Output of a DFT surrogate for possibly hypothetical materials (not first-principles results).

[ML-r2SCAN meta-GGA] LaZn₅–SiGe (100) interface: interfacial energy σ = 0.48 J/m^2
[ML-r2SCAN meta-GGA] Zr₅Si₃–AlGaN₂ (101̄0) interface: interfacial energy σ = 0.75 J/m^2
[ML-r2SCAN meta-GGA] TaRu–Si (110) interface, with interfacial Al: interfacial energy σ = -0.03 J/m^2
[ML-r2SCAN meta-GGA] IrSn2 on 6H-SiC(0001): interfacial energy σ = 1.54 J/m^2
[ML-r2SCAN meta-GGA] NbNi₃–H-terminated diamond (110) interface: interfacial energy σ = 1.40 J/m^2
[ML-r2SCAN meta-GGA] ZrNi–Si (110) interface: interfacial energy σ = -0.32 J/m^2
[ML-r2SCAN meta-GGA] Ni₂Si–AlGaN₂ (0001̄) interface: interfacial energy σ = 2.22 J/m^2
[ML-r2SCAN meta-GGA] TiAl₂–InAlAs₂ (001) interface: interfacial energy σ = 0.86 J/m^2
[ML-r2SCAN meta-GGA] ZrAl₃–β-Ga₂O₃ (100) interface: interfacial energy σ = -2.31 J/m^2
[ML-r2SCAN meta-GGA] VNi₃–diamond (111) interface: interfacial energy σ = 3.28 J/m^2
[ML-r2SCAN meta-GGA] ScSi–Cd₂SeTe (001) interface: interfacial energy σ = -0.54 J/m^2
[ML-r2SCAN meta-GGA] ScRh on Si(110): interfacial energy σ = 0.31 J/m^2